Machine-learning estimates, not calculations

SiGe(110) grown on monoclinic Al$_2$O$_3$(100) by ML-r2SCAN+rVV10 -> interfacial work of separation 0.31 J m-2
Li$_2$Se(110) grown on LaScO$_3$(001) by ML-r2SCAN+rVV10 -> interfacial work of separation 1.32 J m-2
Mg(0001) grown on Hf$_3$Te$_2$(001) by ML-r2SCAN+rVV10 -> interfacial work of separation 0.46 J m-2
cubic ZnS(111)B grown on cubic C(111) by ML-r2SCAN+rVV10 -> interfacial work of separation 2.4 J m-2
Pm-3m Ti3AlC(111) on Pmmn Cu3Al(100) by ML-r2SCAN+rVV10 -> interfacial work of separation 3.56 J m-2
NbRu(101) grown on Mo$_3$Ge(100) by ML-r2SCAN+rVV10 -> interfacial work of separation 4.72 J m-2
Yb$_3$Si$_5$(10$\bar{1}$1) grown on ZnTe(110) by ML-r2SCAN+rVV10 (remark: this method failed a lab check: work of separation) -> interfacial work of separation 0.95 J m-2
HfMo$_2$(100) grown on AuSn(0001) by ML-r2SCAN+rVV10 -> interfacial work of separation 3.83 J m-2
Ni$_2$In$_3$(0001) grown on ZrPtGe(001) by ML-r2SCAN+rVV10 -> interfacial work of separation 2.53 J m-2
P63/mcm Zr5Ge3(10-10) on R-3m NaLuS2(10-14) by ML-r2SCAN+rVV10 (remark: this method failed a lab check: work of separation) -> interfacial work of separation 1.61 J m-2
LaRhO$_3$(001) grown on Rb$_2$S(110) by ML-r2SCAN+rVV10 -> interfacial work of separation 1 J m-2
Nb$_3$Te(110) grown on CdP$_2$(110) by ML-r2SCAN+rVV10 (remark: this method failed a lab check: work of separation) -> interfacial work of separation 3.37 J m-2
rhombohedral Ga$_2$O$_3$(0001) grown on Ba$_5$Ta$_4$O$_{15}$(0001) by ML-r2SCAN+rVV10 -> interfacial work of separation 1.32 J m-2
I4/mmm NbPd3(001) on P63/mmc PtSn(10-10) by ML-r2SCAN+rVV10 -> interfacial work of separation 2.74 J m-2
P-6m2 WN(10-12) on P-3m1 ZrTe2(0001) by ML-r2SCAN+rVV10 -> interfacial work of separation 1.35 J m-2
α-W(110) grown on Ta$_2$N(10$\bar{1}$0) by ML-r2SCAN+rVV10 -> interfacial work of separation 4.49 J m-2